Surrogate-model predictions

{"compound": "R-3m BaNiF6(10-10) on I-42d CuAlTe2(110)", "method": "surrogate r²SCAN+rVV10", "W_sep [J/m^2]": 0.79}
{"compound": "TaN (101̄0) (P6̄2m)/monoclinic Ta₆S (101̄)", "method": "surrogate r²SCAN+rVV10", "W_sep [J/m^2]": 3.99}
{"compound": "P-43m Cu3NbS4(100) on I-42m Cu2ZnGeSe4(001)", "method": "surrogate r²SCAN+rVV10", "W_sep [J/m^2]": 1.04}
{"compound": "tetragonal NbAs (001)/rhombohedral Ni₃C (101̄4)", "method": "surrogate r²SCAN+rVV10", "W_sep [J/m^2]": 4.85}